Surrogate-model predictions

alpha-Al2O3 in R-3c, no. 167, Te_O–C_O by ML-estimated HSE06 -> binding energy (neutral defects, positive if bound) 1.85 eV
ZnSe in F-43m, Y migration by the vacancy mechanism, zinc-blende, on Zn's site, paired with a vacancy of Zn, charge -1 by ML-r²SCAN -> migration barrier 1.62 eV